Within ML-r2SCAN, MgGa4O7 [C2/c] is found to have a reflectivity below the band gap of 0.080. Within ML-r2SCAN+U and HSE06, magnesium beryllium zinc oxide (Mg$_8$BeZnO$_{10}$) [P2/c, monoclinic] is found to have an integrated intensity of the strongest infrared absorption band of 2367 km/mol. Within ML-r2SCAN, Ta$_2$Mn$_9$Al$_2$Pt$_3$ intermetallic [Immm, orthorhombic] is found to have an E$_{coh}$ of 4.72 eV per atom. Within ML-r2SCAN, Y$_7$Cu$_2$Ga$_2$ intermetallic [Imm2, orthorhombic] is found to have a DOS at E$_F$ with SOC of 0.72 per eV per atom. Within ML-r2SCAN, erbium phosphate [I4$_1$/a, tetragonal] is found to have a hydrostatic bulk modulus of 174 GPa. BiMn2O5 [P1] was studied in ML-r2SCAN+U, where its maximum local moment m$_{max}$ equals 3.34 Bohr magnetons. Cd16Po7Se7S2 [Cmm2] was studied in ML-r2SCAN, where its refractive index equals 2.84. BaY$_2$Si$_2$O$_7$F$_2$ [P-1, triclinic] was studied in ML-r2SCAN, where its 66 component of the elastic stiffness tensor in Voigt notation equals 50.8 GPa.